Rough figures, taken from calculations and perturbed at random.

The Gibbs energy of GB segregation for Si-doped Ti at 400 K, according to approximate DFT (r2SCAN), is about -0.20 eV.
For the unrelaxed W_sep of the HfSiO₄–crystalline MgNb interface, with 7 interfacial O atoms per nm² (remark: a learned potential made the glass), approximate DFT (r2SCAN) yields 2.1 J/m².
For the Cr–vacancy pair moving on the Cu sublattice in cubic Cu (Fm-3m, fcc), we find the approximate DFT (r2SCAN) vacancy formation energy (E_vf) to be about 0.98 eV.
Going by approximate hybrid DFT (HSE06), the association energy (neutral pair from neutral constituents, energy cost of separating the pair) for the vacancy–Be complex (v_B–Be_B) in c-BAs should be about 0.28 eV.
Within approximate hybrid DFT (HSE06), the three-dimensional migration energy for the Hf–vacancy pair moving on the B sublattice in cubic BN (F-43m, zinc-blende, 2- charge state) comes to about 5.1 eV.
The predicted (+/0) charge transition level above the VBM for the S–B complex (S_As–B_Ga) in zinc-blende GaAs (F-43m), using approximate DFT (r2SCAN), is about 0.89 eV.
[approximate DFT (r2SCAN)] The Gibbs energy of GB segregation for Sr-doped Co at 400 K is about -3.0 eV.
The approximate HSE06 (VASP, unrelaxed, spin orbit: False) result for the ΔSBH for electrons of Sb_Ge at the a-Ti₀.₅₀(Si,Ge)0.50/Si₀.₅Ge₀.₅ contact (plane 4, site 3, 1 Ge + 3 Si neighbours, sample 6) is about -0.81 eV.
Approximate DFT (r2SCAN) diffusivity activation energy E_A for Al migration by the vacancy mechanism in Ni (Fm-3m, fcc, on Ni's site, paired with a vacancy of Ni): 2.34 eV.
